Calculated results with some random noise added

Crystal, System, Method, (+1/0) level measured from the valence band maximum [eV]
polar orthorhombic HfO2, C on the O site next to La in place of one Hf atom, approximate HSE06, 2.62